Estimates, from a fitted model

Summary
La3InNiSe7
ML-estimated bandgap: 2.7 eV

Summary
Ca0.02Cd0.98In4Sb4Se
ML-estimated bandgap: 0.26 eV

Summary
RbMoO4
ML-estimated bandgap: 3.6 eV

Summary
CdInLiTe3
ML-estimated bandgap: 2.0 eV

Summary
Ge0.95Si0.05O2 [P42/mnm]
ML-estimated bandgap: 4.8 eV

Summary
CdAg4Sn2Se7
ML-estimated bandgap: 0.74 eV

Summary
CuO6N8Tl10Br2Mn2
ML-estimated bandgap: 0.9 eV

Summary
BeAg2GeS4
ML-estimated bandgap: 2.9 eV